Output of a DFT surrogate for possibly hypothetical materials (not simulated directly):

Crystal & Theory & Remark & Work of separation [J m-2] \\
\hline
Zn (0001)–Ga$_2$O$_3$ (100) (β-gallia type) interface & ML-r²SCAN+rVV10 & this method failed a lab check & 0.49 \\
Al (111)–TiSi-ended Mn5Si3-type Ti$_5$Si$_3$ (10−11) interface & ML-r²SCAN+rVV10 & this method failed a lab check & 2.63 \\
Rh (111)–Ga$_2$O$_3$ (0001) (corundum type) interface & ML-r²SCAN+rVV10 & this method failed a lab check & 1.46 \\
TiN(001) on RuB2(110) (ruthenium diboride structure) & ML-r²SCAN+rVV10 & this method failed a lab check & 2.12 \\
Co(0001) on ZnWO4(010) (wolframite structure) & ML-r²SCAN+rVV10 & this method failed a lab check & 1.10 \\
Na (110)–tugarinovite-type MoO$_2$ (010) interface & ML-r²SCAN+rVV10 & this method failed a lab check & 1.45 \\
Ag (001)–X1 oxyorthosilicate-type La$_2$SiO$_5$ (100) interface & ML-r²SCAN+rVV10 & this method failed a lab check & 0.78 \\
Pt(111) on Ti-ended Ti2SnC(0001) (211 MAX structure) & ML-r²SCAN+rVV10 & this method failed a lab check & 6.14 \\
Zn(0001) on MgF2(100) (rutile structure) & ML-r²SCAN+rVV10 & this method failed a lab check & 0.24 \\
Re (0001)–anti-rutile-type Ti$_2$N (110) interface & ML-r²SCAN+rVV10 & this method failed a lab check & 3.88 \\
TiN (001)–B-type pentoxide-type Nb$_2$O$_5$ (100) interface & ML-r²SCAN+rVV10 & this method failed a lab check & 1.39 \\
Tl(0001) on MoN-ended MoN(11−20) (δ-MoN structure) & ML-r²SCAN+rVV10 & this method failed a lab check & 1.62 \\
Re (0001)–monoclinic tungsten trioxide-type WO$_3$ (001) interface & ML-r²SCAN+rVV10 & this method failed a lab check & 1.21 \\
Pt (111)–MnP-type NiSi (111) interface & ML-r²SCAN+rVV10 & this method failed a lab check & 4.11 \\
Pd (111)–B-ended aluminium diboride-type HfB$_2$ (0001) interface & ML-r²SCAN+rVV10 & this method failed a lab check & 4.65 \\
CuAu (101)–monoclinic tungsten trioxide-type WO$_3$ (−101) interface & ML-r²SCAN+rVV10 & this method failed a lab check & 0.53 \\
Pd (001)–tungsten carbide-type MoC (10−11) interface & ML-r²SCAN+rVV10 & this method failed a lab check & 4.28 \\
AgMg (110)–fluorite-type CeO$_2$ (111) interface & ML-r²SCAN+rVV10 & this method failed a lab check & 1.45 \\
Os (0001)–B-ended aluminium diboride-type HfB$_2$ (0001) interface & ML-r²SCAN+rVV10 & this method failed a lab check & 5.27 \\
V (110)–scheelite-type LiYF$_4$ (101) interface & ML-r²SCAN+rVV10 & this method failed a lab check & 0.77 \\
K(110) on Ga2O3(11−20) (corundum structure) & ML-r²SCAN+rVV10 & this method failed a lab check & 1.08 \\
In (101)–TiSi$_2$ (001) (C54 type) interface & ML-r²SCAN+rVV10 & this method failed a lab check & 1.61 \\
K (110)–WSi-ended W5Si3-type W$_5$Si$_3$ (110) interface & ML-r²SCAN+rVV10 & this method failed a lab check & 1.24 \\
CoAl (110)–orthorhombic perovskite-type CaSnO$_3$ (001) interface & ML-r²SCAN+rVV10 & this method failed a lab check & 2.31 \\
Ag (001)–Si-ended caesium chloride-type RuSi (111) interface & ML-r²SCAN+rVV10 & this method failed a lab check & 2.21 \\
Re (0001)–Al-ended γ-LiAlO2-type LiAlO$_2$ (101) interface & ML-r²SCAN+rVV10 & this method failed a lab check & 1.73 \\
CuZn (110)–orthorhombic perovskite-type YAlO$_3$ (010) interface & ML-r²SCAN+rVV10 & this method failed a lab check & 1.86 \\
In (101)–Pt-ended delafossite-type PtCoO$_2$ (0001) interface & ML-r²SCAN+rVV10 & this method failed a lab check & 4.05 \\
Ru(0001) on B-ended HfB2(0001) (aluminium diboride structure) & ML-r²SCAN+rVV10 & this method failed a lab check & 5.50 \\
Sc (0001)–TaN-ended TaN (10−11) (tungsten carbide type) interface & ML-r²SCAN+rVV10 & this method failed a lab check & 3.95 \\
Rh(001) on YVO4(100) (zircon structure) & ML-r²SCAN+rVV10 & this method failed a lab check & 1.17 \\
Ir (001)–fluorite-type NiSi$_2$ (111) interface & ML-r²SCAN+rVV10 & this method failed a lab check & 4.73 \\